{"formula": "Gd2MoO6", "sg": "C2/c", "xc": "ML-hybrid DFT (HSE06)", "birefringence magnitude": 0.07}
{"formula": "Ba4BiSbS", "sg": "I4mm", "xc": "ML-hybrid DFT (HSE06)", "birefringence magnitude": 0.11}
{"formula": "Ag2CuGaO4", "sg": "P2/m", "xc": "ML-hybrid DFT (HSE06)", "birefringence magnitude": 0.30}
{"formula": "Cs2 O16 S1 Sc2 Se3", "sg": "P-3", "xc": "ML-hybrid DFT (HSE06)", "birefringence magnitude": 0.02}
{"formula": "As2 B1 Rb3", "sg": "C2/c", "xc": "ML-hybrid DFT (HSE06)", "birefringence magnitude": 0.47}
{"formula": "Ba1 Cu1 F6 Hg1", "sg": "C2", "xc": "ML-DFT (r2SCAN)", "birefringence magnitude": 0.06}
{"formula": "Be1 Mg2 O3", "sg": "Pm", "xc": "ML-hybrid DFT (HSE06)", "birefringence magnitude": 0.02}
{"formula": "Al1 Fe1 O8 V2", "sg": "C2/m", "xc": "ML-hybrid DFT (HSE06)", "birefringence magnitude": 0.12}